These calculated values have been blurred a little, so none is exact

zincblende GaAs (#216), V_As–C_As
functional: approximate HSE06
remark: v_As can rearrange into a lower defect
E_b for (C_As–V_As)⁻² formed from C_As⁻¹ + V_As⁻¹ (isolated defects minus complex): 0.16 eV

4H-SiC, Oᵢ–As_Si
functional: approximate HSE06
E_b for (As_Si–Oᵢ)⁺¹ formed from As_Si⁺¹ + Oᵢ⁰ (isolated defects minus complex): 0.27 eV

rutile SnO₂ (#136), V_Sn–Ta_Sn
functional: approximate HSE06
remark: Ta_Sn–v_Sn can rearrange into a lower defect; v_Sn(-4) may not be converged; v_Sn can rearrange into a lower defect
E_b for E_F at the CBM (isolated defects minus complex): 3.09 eV

bixbyite In2O3 (Ia-3), Hf on In's site next to Hf on In's site
functional: approximate HSE06
E_b for E_F at midgap (isolated defects minus complex): -0.24 eV